A machine-learned model estimated all of the following values to approximate the stated functional; they are not calculations or measurements. Some random noise has been added.

The surrogate r2SCAN+rVV10 functional places the work of separation after relaxation for Ag(111) in contact with rock salt-type SrO(001) across an interface containing a sheet density of 1.1e15 S atoms per cm² (remark: this method failed a lab check: a work of adhesion's change between two substrates) at 0.84 J m⁻².
Surrogate HSE06 hybrid DFT trap binding energy (last interstitial only, all species neutral, positive if trapped) for Nb at an interstitial site attached to a dopant-vacancy complex of composition In4V in diamond cubic Si (Fd-3m): about 0.77 eV.
Surrogate r2SCAN+rVV10 separation energy per unit area (after relaxation, impurity kept on the side that minimizes the energy) for Al-ended γ-LiAlO2-type LiAlO2(101) coated with In(101), with O at a coverage of 0.89 ML at the boundary (remark: this method failed a lab check: a work of adhesion's change between two substrates): 2.4 J m⁻².
The predicted pairing energy (neutral defects, > 0 is attractive) for Wᵢ-Bi_Si in zinc blende Si₀.₅Ge₀.₅ (ordered alloy phase), using surrogate HSE06 hybrid DFT, is about -0.36 eV.
[surrogate r2SCAN meta-GGA] The interface segregation energy for a single Co interstitial at the interface of Y3Ge5 on Si(111) (remark: an idealized interface) is -1.8 eV.
Within surrogate HSE06 hybrid DFT, the binding energy Eb (energy released on pairing) for neutral pair from neutral constituents for a vacancy of Cu next to Al on Cu's site in Cu2O (Pn-3m) comes to 2.2 eV.
Modelling an extra Cl atom between lattice sites where Sc3Si5 (AlB2 type with ordered vacancies) meets Ge(100) (remark: an idealized interface) with surrogate r2SCAN meta-GGA, one finds that the segregation energy (minimum dopant energy over interface sites minus its energy within the semiconductor) is about -4.1 eV.
When the Cl interstitial bound to a cluster of two B substituted next to a vacancy in Si (remark: all defects neutral) is treated with surrogate HSE06 hybrid DFT, the interstitial-to-cluster binding energy is 4.8 eV.
With surrogate r2SCAN+rVV10, the interfacial work of separation for the Li(110)-on-anti-CdI2-type Ta2C(0001) interface carrying an amount of H equivalent to 0.85 ML (remark: this method has passed no lab check, and failed one on pairs that react) is about 1.82 J m⁻².
Applied to the Ga_Si substitutional defect at the Yb (fcc)/SiGe(110) interface (remark: an idealized interface), surrogate r2SCAN meta-GGA gives the best-site segregation energy as -0.6 eV.
The binding energy Eb for neutral defects (positive = bound) for the Au–Zr complex (Au_Ge–Zr_i) in zinc-blende SiGe (F-43m, #216, chemically ordered alloy), according to surrogate HSE06 hybrid DFT, is about 2.3 eV.
